Crystal, Method, Remark, Work of separation [J/m²]
"HfC(100) [Fm-3m] covered by YB2(10-11) [P6/mmm], lattice match 2", ML-r2SCAN+rVV10, this method failed a lab check, 2.3
Pnma ThSe2(001) on Fm-3m NbN(100), ML-r2SCAN+rVV10, this method failed a lab check, 1.1
Gd2O3(110) [Ia-3] covered by TaC(100) [Fm-3m], ML-r2SCAN+rVV10, this method failed a lab check, 1.3
NaF(100) [Fm-3m] covered by ZrH2(112) [I4/mmm], ML-r2SCAN+rVV10, this method failed a lab check, 0.6